Estimates, from a fitted model

For each compound: ML-estimated highest optical phonon frequency [cm-1]; ML-estimated room-temperature thermal conductivity [W/(m K)]; ML-estimated atomic volume [Å³]; ML-estimated T_m [K]; ML-estimated heat of formation [eV/atom]
GeSc4Se3: 258, 19, 21, 2274, -1.66
ClCrSe (Pmmn): 329, 5.1, 22, 1119, -1.04
CaCoO6Ti2: 783, 2.4, 10.8, 1828, -2.97
Zr0.8Ti0.2N: 557, 52, 11.6, 3166, -1.90
RbMgSiO3F: 997, 2.0, 14.0, 1538, -3.14
Cr0.3Re0.7O2: 801, 12, 10.4, 1864, -1.82
S8SnV4: 426, 2.0, 18.1, 1527, -1.00
GeP4S12Tl4: 629, 0.61, 25, 788, -0.42